HgZn23Si8O40 in Pmmm was studied in ML-r²SCAN, where its r2SCAN high-frequency relative permittivity equals 3.57.

Within ML-HSE06, sodium tetratitanate (Na2Ti4O9) in P-3c1 is found to have a high-frequency dielectric constant of 4.25.

Within ML-r2SCAN+U and HSE06, Fe8AsO32P7 in P1 is found to have a high-frequency dielectric constant of 2.53.

Within ML-r²SCAN, SnCrAgS4 in Imma is found to have a high-frequency dielectric constant of 8.7.

V4TiFeO12 in C2 was studied in ML-PBEsol+U, where its high-frequency dielectric constant equals 5.23.

CuYO2 in P6_3/mmc was studied in ML-r2SCANh, where its high-frequency dielectric constant equals 4.23.

HfSr2CsGeS7 in P1 was studied in ML-HSE06, where its high-frequency dielectric constant equals 4.50.

Within ML-HSE06, CoS2O5 in Pbcn is found to have a high-frequency dielectric constant of 3.10.

Within ML-HSE06, Ga4InAs5 in P2_1 is found to have a high-frequency dielectric constant of 10.8.

Within ML-r²SCAN, Zn10Mg10As6ON24Te in P3 is found to have a r2SCAN high-frequency relative permittivity of 5.08.

Within ML-r²SCAN, KAsS3 in P2_1 is found to have a r2SCAN high-frequency relative permittivity of 4.68.

Within ML-r²SCAN, TaIn3Te4 in I-43m is found to have a r2SCAN high-frequency relative permittivity of 11.1.

Within ML-r²SCAN, Mg3Zn5Pt4O16 in Cm is found to have a high-frequency dielectric constant of 5.15.

Na2SeBr4Cl2 in I4/mmm was studied in ML-HSEsol, where its high-frequency dielectric constant equals 4.38.

Li2CuVSe2S2 in Pmn21 was studied in ML-r2SCAN and PBEsol+U, where its high-frequency dielectric constant equals 6.79.

Within ML-HSE06, Cs3SiF7 in P4/mbm is found to have a high-frequency dielectric constant of 2.13.

Within ML-HSE06, In5KS8 in P1 is found to have a high-frequency dielectric constant of 5.52.

Ag5Cu15KO16F3 in Ima2 was studied in ML-r²SCAN, where its high-frequency dielectric constant equals 7.24.

Within ML-r²SCAN, Mg2MoO5 in C2/m is found to have a r2SCAN high-frequency relative permittivity of 3.01.

CoKO2 in R-3m was studied in ML-HSE06, where its high-frequency dielectric constant equals 4.58.

Within ML-r²SCAN, Na4Ba3SrSe4Ta4O24 in Cm is found to have a r2SCAN high-frequency relative permittivity of 3.96.

IrSr6O8 in Pnnm was studied in ML-r²SCAN, where its r2SCAN high-frequency relative permittivity equals 4.23.

Within ML-r²SCAN, BiSeS5 in P1 is found to have a r2SCAN high-frequency relative permittivity of 6.97.

Within ML-HSE06, HgZnS2 in Pmn2_1 is found to have a high-frequency dielectric constant of 6.36.